# Predictions of a model fitted to DFT for materials that may not exist (not calculations)

According to ML-r2SCAN+U and HSE06, monoclinic Rb2Fe3V2O8(OH)2 in C2/m, No. 12 has a below-bandgap Fresnel reflectance of 0.093.

According to ML-r2SCAN+U and HSE06, orthorhombic BaZnCoF6 in Pnna, No. 52 has a below-bandgap Fresnel reflectance of 0.0426.

According to ML-r2SCAN, orthorhombic Fr2BeF4 in Pnma, No. 62 has a below-bandgap Fresnel reflectance of 0.0399.

At the ML-PBEsol+U level, CaRhF6 in R-3 shows a below-bandgap Fresnel reflectance of 0.0590.

According to ML-HSE06, monoclinic Y(WO)2(PO4)2 in P2_1/c, No. 14 has a below-bandgap Fresnel reflectance of 0.095.

According to ML-r2SCAN, Er3CuGeS7 in P63 has a below-bandgap Fresnel reflectance of 0.209.

According to ML-HSE06, tetragonal Hg2MgZnS4 in I-42m, No. 121 has a below-bandgap Fresnel reflectance of 0.169.

According to ML-HSE06, monoclinic FeGeF7 in P2_1/c, No. 14 has a below-bandgap Fresnel reflectance of 0.0443.

At the ML-HSE06 level, FrCeCuS3 in Cmcm shows a below-bandgap Fresnel reflectance of 0.174.

According to ML-r2SCAN and r2SCAN+rVV10, monoclinic Cs3InSe3 in C2/m, No. 12 has a below-bandgap Fresnel reflectance of 0.108.

At the ML-HSE06 level, orthorhombic LaGdZn6CrN16 in Pbca, No. 61 shows a below-bandgap Fresnel reflectance of 0.169.

According to ML-HSE06, triclinic C16H12CoZr8 in P-1, No. 2 has a below-bandgap Fresnel reflectance of 0.200.

According to ML-HSE06, triclinic AgTi4(PO4)6 in P-1, No. 2 has a below-bandgap Fresnel reflectance of 0.110.

At the ML-r2SCAN level, monoclinic Ag2CdSiSe2Te2 in C2, No. 5 shows a below-bandgap Fresnel reflectance of 0.232.

At the ML-r2SCAN+U and HSE06 level, Sr3PrMn2W2O12 in P63/m shows a below-bandgap Fresnel reflectance of 0.130.

According to ML-r2SCAN, triclinic BiBO3 in P-1, No. 2 has a below-bandgap Fresnel reflectance of 0.121.